Sr2La2O2Te3 (space group C2/m) / ML-DFT-HSE06 / high-frequency dielectric constant 5.78
Pt₃Ga₂S₂(101̄7) surface (space group No. 166) / ML-DFT-r2SCAN / γ_surf 0.65 J/m2
YScCu₄ (space group No. 216) / ML-DFT-r2SCAN / formation enthalpy -0.20 eV atom⁻¹
YLuMn₄Co₂Pt₂ (space group No. 216) / ML-r2SCAN+D4 / shear modulus 55 GPa
amorphous Hf0.9Ba0.1O1.16N0.5 on GaN / ML-r2SCAN with hybrid band edges (remark: a learned potential made the glass; this method failed a lab check) / ΔE_c (Hf₀.₉Ba₀.₁O₁.₁₆N₀.₅ relative to GaN) 1.32 eV
Ag₂HgSnTeS₃ (space group No. 2) / ML-DFT-r2SCAN / optical dielectric constant calculated with r2SCAN 9.2
Ba2Ca3Be5Al5Si5As5 (space group P-1), Li on Be's site / ML-r2SCAN with HSE06 band edges (remark: further charges may be stable) / (0/1−) charge transition level above the VBM 0.01 eV
amorphous Ni-Ti alloy (32 at.% Ti, balance Ni) / ML-DFT-r2SCAN (remark: a learned potential made the glass) / formation energy E_f -0.30 eV atom⁻¹
Ag2SnSe2S (space group Cmc21), interstitial H / ML-DFT-HSE06 (remark: further charges may be stable) / (1+/0) charge transition level above the VBM 0.75 eV
Mn₂Co₄NiBe(112) surface (space group No. 123) / ML-DFT-r2SCAN / WF 4.66 eV
a-Si-B-Ca-Mg-O (cation ratio Si:B:Ca:Mg = 59:17:14:10) / ML-r2SCAN+rVV10 (remark: a learned potential made the glass) / formation energy E_f -2.96 eV atom⁻¹
SrCa3Zn2F12 (space group P21/c), F vacancy / ML-DD-RSH-CAM (remark: further charges may be stable) / (0/1−) charge transition level above the VBM 9.28 eV